Neural-network predictions for materials that may not exist (not calculations):

1. monoclinic Ga₂O₃(100)/hexagonal V₂GaC(0001) interface: ML-r²SCAN+rVV10 (remark: this method failed a lab check) interfacial work of separation 2.68 J m⁻²